Estimated by a model fitted to DFT

With ML-estimated HSE06, we obtain for a nearest-neighbor pair of Si substituting for O and P replacing an Al atom in α-Al2O3 a binding energy (Fermi level at mid-gap) of 3.1 eV.

Calculations on the C_As-Fe_i pair in cubic BAs [F-43m] with ML-predicted HSE06 (remark: shallow levels aren't counted) yield a thermodynamic charge transition level (0/-1) from the valence band of 1.63 eV.

With ML-HSE06, we obtain for the nearest-neighbour configuration of Ga occupying one Si site and Mo substituting for Hf in hafnon, HfSiO4 (remark: shallow levels aren't counted) an energy of the -2/-3 transition above the valence band top of 6.75 eV.

Calculations on a complex of Nb at a Mo site and a W_Mo substitution in molybdenite (MoS2) [P63/mmc] with estimated HSE06 yield a fixed-charge binding energy for Nb_Mo(-1) + W_Mo(0) → Nb_Mo–W_Mo(-1) of -0.13 eV.

Calculations on the Mn_Ti-V_Ti complex in tetragonal SrTiO3 with estimated HSE06 (remark: shallow levels aren't counted) yield a transition level above valence band (0/-4) of 1.29 eV.

With ML-HSE06, we obtain for the Fe_B-Sn_B pair in zinc-blende BN (remark: shallow levels aren't counted) a -1/-2 transition level relative to the CBM (downward) of 0.18 eV.

With ML-predicted HSE06, we obtain for Be at the Hf position complexed with a vanadium interstitial in monoclinic hafnium dioxide a binding energy of the complex for Be_Hf⁻² + vanadium_i⁺³ -> (Be_Hf–vanadium_i)⁺¹ (positive if bound) of 3.43 eV.

With ML-estimated HSE06, we obtain for the Ga_Zr substitutional defect immediately neighbouring one O atom in an interstitial position in monoclinic ZrO2 [P21/c] a charge-neutral pair binding energy of 1.12 eV.

With ML-predicted HSE06, we obtain for interstitial Ag [+2] in Cu2O [Pn-3m] (cuprite) a migration barrier of 0.45 eV.

With ML-estimated HSE06, we obtain for the +2 state of Ni_int in SiGe [F-43m] (ordered zinc-blende) an energy barrier for diffusion (excluding formation) of 0.71 eV.

With surrogate HSE06, we obtain for the Cu_i-H_i complex in zircon, ZrSiO4 (remark: shallow levels aren't counted) a depth of the +2/0 level below the CBM of 2.32 eV.

With ML-predicted HSE06, we obtain for an extra Li atom between lattice sites next to an interstitial W atom in bulk 2H-WS2 a fixed-charge binding energy (q = +2) of -0.31 eV.